triclinic CaCrO₆Sr₂ (P1̄) was studied in ML-HSE06, where its electronic permittivity equals 4.28.
triclinic AuCdCsS₂ (P1̄) was studied in ML-r²SCAN+rVV10, where its shear modulus equals 8.3 GPa.
La3MoO7 (P212121) was studied in ML-r²SCAN+U (remark: without LO-TO splitting), where its highest zone-center phonon frequency equals 759 cm-1.
orthorhombic Ag₂CdGeS₂Se₂ (Fmm2) was studied in ML-r²SCAN, where its electronic permittivity equals 7.71.